CaAg₂GeSe₄ (001) in I222, from the bulk band edges | ML-HSE06 hybrid DFT | ionization energy 4.80 eV
RbIO₃ (112̄0) in R3m, from the bulk band edges | ML-r2SCAN meta-GGA | ionization energy 6.23 eV
Gd₂Ni₂O₅ (101̄) in P2₁/c, from the bulk band edges | ML-r2SCAN+U | ionization energy 5.02 eV
TiP₂S₆ (101̄1) in R3, from the bulk band edges | ML-r2SCAN+rVV10 | ionization energy 6.47 eV
InAlSiS₄ (013) in I222, from the bulk band edges | ML-r2SCAN+rVV10 | ionization energy 6.20 eV
Fr₂Mn₂Ga₂Sb₄As₂O₁₅ (011̄) in P1̄, from the bulk band edges | ML-r2SCAN meta-GGA | ionization energy 4.70 eV
Re₄Ge₇ (112) in P4̄c2, from the bulk band edges | ML-r2SCAN meta-GGA | ionization energy 4.61 eV
KLiTiO₃ (010) in C2/c, from the bulk band edges | ML-HSE06 hybrid DFT | ionization energy 5.11 eV
NaNdHf₂O₆ (010) in Pmc2₁, from the bulk band edges | ML-r2SCAN meta-GGA (remark: 4f levels left out) | ionization energy 6.56 eV
Y2Fe6Ge2O15 in R3c, (11-20) surface, from the bulk band edges | ML-r2SCAN meta-GGA | ionization energy 4.88 eV
C₆H₅FN₂O₂ (100) in P2₁/c, from the bulk band edges | ML-r2SCAN+rVV10 | ionization energy 5.78 eV
La₂Hf₃Si₆Sn₃O₂₄ (001) in P1̄, from the bulk band edges | ML-HSE06 hybrid DFT | ionization energy 6.43 eV